compound; space group; functional; ionisation energy [eV]
Ba₃F₄RaSe₂(02-1) surface; P-1; ML-r2SCAN+rVV10; 4.01